Machine-learning estimates, not calculations

Crystal & Space group & Case & Method & Remark & Result \\
\hline
wurtzite GaN & - & Mo–Mn defect pair (Mo$_{Ga}$–Mn$_{Ga}$) & estimated HSE & shallow levels aren't counted & transition level ε(3+/2+) measured from the VBM 0.36 eV \\
zinc-blende InP & - & Zn–F defect pair (Zn$_{In}$–F$_{P}$) & surrogate HSE & - & pair binding energy for F$_{P}$ (q = 0) + Zn$_{In}$ (q = -1) → (F$_{P}$-Zn$_{In}$) (q = -1) (energy cost of separating the pair) 0.36 eV \\
c-Si & - & Na–Te defect pair (Na$_{i}$–Te$_{Si}$) & surrogate HSE & - & pair binding energy for n-type limit, E$_{F}$ = E$_{c}$ (energy cost of separating the pair) 0.41 eV \\
4H-CSi & - & N–Au defect pair (N$_{C}$–Au$_{C}$) & surrogate HSE & - & pair binding energy for Au$_{C}$ (q = -2) + N$_{C}$ (q = +1) → (Au$_{C}$-N$_{C}$) (q = -1) (energy cost of separating the pair) 1.31 eV \\
B3 AlAs & - & Ta–Na defect pair (Ta$_{Al}$–Na$_{Al}$) & surrogate HSE & - & pair binding energy for neutral pair from neutral constituents (energy cost of separating the pair) 2.56 eV \\
hexagonal La$_{2}$O$_{3}$ & - & Co–In defect pair (Co$_{i}$–In$_{La}$) & ML-predicted HSE & shallow levels aren't counted & transition level ε(2+/+) measured from the VBM 2.48 eV \\
wurtzite AlN & P6$_{3}$mc & P–B defect pair (P$_{Al}$–B$_{Al}$) & ML-HSE & shallow levels aren't counted & transition level ε(2+/0) measured from the VBM 3.73 eV \\
sapphire (Al$_{2}$O$_{3}$) & - & N–In defect pair (N$_{O}$–In$_{Al}$) & ML-estimated HSE & - & pair binding energy for In$_{Al}$ (q = 0) + N$_{O}$ (q = +3) → (In$_{Al}$-N$_{O}$) (q = +3) (energy cost of separating the pair) 0.27 eV \\
α-quartz O$_{2}$Si & P3$_{2}$21 & Li–C defect pair (Li$_{i}$–C$_{Si}$) & ML-predicted HSE & - & pair binding energy for neutral pair from neutral constituents (energy cost of separating the pair) 1.89 eV \\
periclase (MgO) & - & Nb–B defect pair (Nb$_{Mg}$–B$_{Mg}$) & surrogate HSE & shallow levels aren't counted & transition level ε(+/0) measured from the VBM 5.3 eV \\
monoclinic HfO$_{2}$ & P2$_{1}$/c & W–Nb defect pair (W$_{Hf}$–Nb$_{Hf}$) & ML-predicted HSE & - & pair binding energy for neutral pair from neutral constituents (energy cost of separating the pair) 0.05 eV \\
h-BN & P6$_{3}$/mmc & Ti–Si defect pair (Ti$_{B}$–Si$_{B}$) & estimated HSE & - & pair binding energy for Si$_{B}$ (q = 0) + Ti$_{B}$ (q = 0) → (Si$_{B}$-Ti$_{B}$) (q = 0) (energy cost of separating the pair) 1 eV \\
GaInO$_{4}$Zn & P2/m & In–Fe defect pair (In$_{Zn}$–Fe$_{Zn}$), an ordered alloy & surrogate HSE & - & pair binding energy for Fe$_{Zn}$ (q = 0) + In$_{Zn}$ (q = +1) → (Fe$_{Zn}$-In$_{Zn}$) (q = +1) (energy cost of separating the pair) 0.11 eV \\
zinc-blende AsGa & - & O–La defect pair (O$_{As}$–La$_{Ga}$) & ML-predicted HSE & shallow levels aren't counted & transition level ε(+/-) measured from the VBM 0.89 eV \\
TeZn & F-43m & S–Re defect pair (S$_{Te}$–Re$_{Zn}$) & estimated HSE & shallow levels aren't counted & transition level ε(+/0) measured down from the CBM 1.14 eV \\
cubic In$_{2}$O$_{3}$ & - & Zn–Ta defect pair (Zn$_{In}$–Ta$_{In}$) & ML-estimated HSE & - & pair binding energy for n-type limit, E$_{F}$ = E$_{c}$ (energy cost of separating the pair) 0.99 eV \\
ceria (CeO$_{2}$) & - & Cl–Be defect pair (Cl$_{O}$–Be$_{Ce}$) & ML-estimated HSE & - & pair binding energy for Be$_{Ce}$ (q = +2) + Cl$_{O}$ (q = +1) → (Be$_{Ce}$-Cl$_{O}$) (q = +3) (energy cost of separating the pair) 1.84 eV \\
diamond (C) & - & P–Lu defect pair (P$_{C}$–Lu$_{C}$) & ML-HSE & shallow levels aren't counted & transition level ε(2+/+) measured from the VBM 1.12 eV \\
rutile TiO2 & P42/mnm & Na on Ti's site next to interstitial F & ML-HSE & shallow levels aren't counted & transition level ε(-/2-) measured from the VBM 0.76 eV \\
zinc-blende GaP & - & Fe–C defect pair (Fe$_{i}$–C$_{Ga}$) & surrogate HSE & - & pair binding energy for neutral pair from neutral constituents (energy cost of separating the pair) 0.95 eV \\
zircon-type HfO$_{4}$Si & - & Cu hopping between interstitial positions, neutral & ML-r²SCAN & - & migration barrier 0.18 eV \\
zinc-blende SeZn & - & Pt hopping between interstitial positions, +1 charge state & ML-estimated HSE & - & migration barrier 0.42 eV \\
rutile GeO2 & P42/mnm & interstitial H next to interstitial N & surrogate HSE & - & pair binding energy for H$_{i}$ (q = +1) + N$_{i}$ (q = +2) → (H$_{i}$-N$_{i}$) (q = +3) (energy cost of separating the pair) -0.37 eV \\
bixbyite O$_{3}$Y$_{2}$ & - & Li–vacancy defect pair (Li$_{i}$–V$_{O}$) & estimated HSE & shallow levels aren't counted & transition level ε(3+/2+) measured from the VBM 2.82 eV \\